{"compound": "I41/a SrZnF4(001) on Cm InGa3N4(010) [wurtzite (11-20)]", "method": "ML-r2SCAN+rVV10", "remark": "this method failed a lab check", "work of separation [J m⁻²]": 1.81}
{"compound": "monoclinic Ba3As14(011) deposited on cubic InAs(110)", "method": "ML-r2SCAN+rVV10", "remark": "this method failed a lab check", "work of separation [J m⁻²]": 0.40}